A fitted model's guesses for possibly hypothetical materials (not first-principles results)

A neutral O vacancy in MgCd2NiP4O14 (P3m1) (O-rich) was studied in ML-r2SCAN+U, where its formation energy E_f equals 4.31 eV.